Q: What does an ML model of a dielectric-dependent hybrid + spin-orbit coupling give for KTaO3/Ba0.5Pb0.5TiO3 on Sr0.5Ca0.5SnO3(001) (remark: this method failed a lab check)?
A: The band offset CBM(Ba$_{0.5}$Pb$_{0.5}$TiO$_3$) − CBM(KTaO$_3$) is -0.27 eV.

Q: What does an ML model of a dielectric-dependent hybrid + spin-orbit coupling give for the interface of K$_{0.5}$Ag$_{0.5}$TaO$_3$ with K$_{0.5}$Na$_{0.5}$NbO$_3$, pseudomorphic on LaAlO$_3$(001) (remark: this method failed a lab check)?
A: The band offset CBM(K$_{0.5}$Na$_{0.5}$NbO$_3$) − CBM(K$_{0.5}$Ag$_{0.5}$TaO$_3$) is -0.64 eV.